Compound & Symmetry & Theory & Largest intraband plasma frequency [eV] \\
\hline
La5Pt4Sn & P4/mmm & ML-DFT (r2SCAN) & 4.65 \\